Surrogate-model predictions

When Mn on La's site next to Ti on Al's site in rhombohedral LaAlO3 (R-3c) is calculated with ML-estimated hybrid DFT (HSE06), the binding energy (positive if they attract) (Mn_La(-1) + Ti_Al(0) → Mn_La–Ti_Al(-1)) is 0.31 eV.
When W on Zr's site next to interstitial Cu in monoclinic ZrO2 (P21/c) is calculated with surrogate hybrid DFT (HSE06), the binding energy (positive if they attract) (Fermi level at mid-gap) is 0.07 eV.